Read every value below as a machine-learned estimate of what the stated method would give, not as a calculation or measurement. Some random noise has been added.

According to ML-predicted HSE06, the pair binding strength (energy by which the neutral pair lies below its separate neutral constituents) for the 1NN complex of Ca at a site normally held by Ge with a single Au interstitial in germanium equals about 2.2 eV.
For the interstitial detachment energy (cost of moving the added interstitial far from the cluster, all species neutral) of the defect in silicon made by adding a single Pd interstitial to a single SbV defect, ML-predicted HSE06 yields about 3.6 eV.
According to ML-predicted HSE06, the interstitial binding energy (relative to the existing neutral cluster and a distant neutral interstitial, positive if bound) for the B4V cluster in Ge (Fd-3m) after capturing interstitial Ni equals 2.1 eV.
The table lists the ML-predicted HSE06 pairwise binding energy for F on a host lattice site with Ag substituting for Si as its nearest neighbour in Si (Fd-3m) (remark: all defects neutral) as about 2.5 eV.
System: a complex of the Bi-on-Ge substitution and an interstitial Al atom at nearest-neighbour separation in SiGe, ordered as zinc blende (the real alloy is random); functional: ML-predicted HSE06; pairing energy (isolated neutral defects minus neutral pair, positive if bound): 0.45 eV.
The value we adopt for the ML-predicted HSE06 neutral-pair binding energy of silicon containing Cd occupying one Si site and the Li interstitial as nearest neighbours is 1.45 eV.
The ML-predicted HSE06 functional places the pair binding strength (energy by which the neutral pair lies below its separate neutral constituents) for the Cd_Ge substitutional defect next to a single Ag atom replacing Ge in SiGe (F-43m) at 0.91 eV.
